Within ML-DFT (r2SCAN), the (001) face of rubidium chlorate (RbClO3) (Pnma) (from the bulk band edges) is found to have an IP of 6.72 eV.

Within ML-hybrid DFT (HSE06), the (110) TiSn2S4 surface (Pbam) (from the bulk band edges) is found to have an IP of 4.94 eV.